Estimates, from a fitted model

Columns: ML-estimated bulk modulus [GPa]; ML-estimated T_m [K]
Ca2V2Si2O11 | 113, 1457
CaCsCu2F7 (Fd-3m) | 45.4, 1218
Nb0.41Mo0.59B2 | 289, 2781
Ag2Ir2Pb3O8 | 91, 1211
SrTiF6 | 46.1, 979
Fe3N2O8 | 74, 983
Rb3Nb2Ag3S8 | 18.9, 1043
Ba17Ho16Mn8Pt4O57 | 131, 1951
CeCo4P12 (Im-3) | 146, 1559
Ca2FeClO6 | 75, 1164
Ta0.93W0.07 | 206, 3067
NdCaTi2O6 | 160, 2137
Tb2S2O7 | 89, 1407
GaH | 23.9, 391
Rb3W2 | 10.4, 785
Sm6Mn23 | 78, 1374
V2ScSi | 121, 1990
Mg3GeN | 86, 1479
Eu2TeC | 47.7, 1618
TiGeO4 | 215, 1575
Bi3S5 | 36.2, 1028
Gd3Te4 | 53, 1850
RbSe | 16.3, 883
Te0.72Se0.28 | 19.3, 661
BaLuO2I (I4/mmm) | 54, 1955
SmTiBrO3 | 83, 1709
EuAlV2O8 | 112, 1653
Er6Cl7 | 37.4, 1317
Ta3Fe2PO9 | 178, 1713
Nb1.56Ru0.44 (P4/mmm) | 210, 2195
P0.036Cu1.92N0.144O0.9 | 104, 1301
Sr5CaS6 (C2/m) | 57, 2337